Approximate values: calculated results with some random noise added.

The entry for a defect pair of Zr substituting for Si and the Li interstitial in alpha-quartz silica (P3_221) records the approximate DFT (r2SCAN) transition level above valence band (+1/0) as about 5.34 eV.
For the O vacancy in cubic scandium oxide, we find the approximate hybrid DFT (HSE06) transition level above valence band (+2/+1) to be 3.69 eV.
Approximate hybrid DFT (HSE06) | a defect pair of C substituting for N and C substituting for N in cubic boron nitride | transition level above valence band (+1/0) | about -0.2 eV
In approximate PBE0, the transition level above valence band (+3/+2) associated with Al on Zr's site next to N on O's site in monoclinic ZrO2 (P21/c) is about 2.26 eV.
When a defect pair of Ga substituting for In and N substituting for O in bixbyite indium oxide (remark: the host may rearrange around Ga_In–N_O(+4)) is treated with approximate PBE0, the transition level above valence band (+4/+3) is about 1.38 eV.
According to approximate PBE0, the transition level above valence band (+4/+2) for S on O's site next to S on O's site in monoclinic HfO2 (P21/c) (remark: a level of S_O–S_O may be missing) equals 1.72 eV.
Going by approximate DFT (r2SCAN), the transition level above valence band (+3/+2) for a defect pair of Ca substituting for Zr and N substituting for O in monoclinic zirconia (P2_1/c) should be about 0.36 eV.
For the transition level above valence band (-5/-6) of a defect pair of the Si vacancy and the O interstitial in β-silicon nitride (remark: the host may rearrange around v_Si–O_i(-5); v_Si–O_i(-5) may not be converged; the host may rearrange around v_Si–O_i(-6); v_Si–O_i(-6) may not be converged; v_Si–O_i can rearrange into a lower defect), approximate DFT (r2SCAN) yields 3.75 eV.
Approximate DFT (r2SCAN) | the Mg vacancy in MgO (magnesium oxide) (Fm-3m) | transition level above valence band (+1/0) | 0.4 eV
The transition level above valence band (-1/-2) that approximate DFT (r2SCAN) assigns to the Ga vacancy in zinc-blende gallium arsenide (F-43m) (remark: v_Ga can rearrange into a lower defect) is about 0.33 eV.
Checked the approximate DFT (r2SCAN) transition level above valence band (+4/+2) for a defect pair of N substituting for O and the H interstitial in rhombohedral perovskite lanthanum aluminate (remark: the host may rearrange around N_O–H_i(+2)) and got 0.51 eV.
The approximate hybrid DFT (HSE06) functional places the transition level above valence band (+2/+1) for a defect pair of N substituting for O and N substituting for O in monoclinic hafnium oxide at 2.75 eV.
With exchange and correlation described by approximate PBE0, the transition level above valence band (0/-1) for Cu on Zn's site next to a vacancy of Zn in wurtzite ZnO (P63mc) is about 0.76 eV.
For Mg on Ga's site next to a vacancy of P in zinc-blende GaP (F-43m), the transition level above valence band (-1/-2) expected from approximate DFT (r2SCAN) is 1.23 eV.
Density functional theory with approximate DFT (r2SCAN) puts the transition level above valence band (-2/-3) for a defect pair of Al substituting for Si and Mg substituting for Si in 4H-silicon carbide at 1.77 eV.
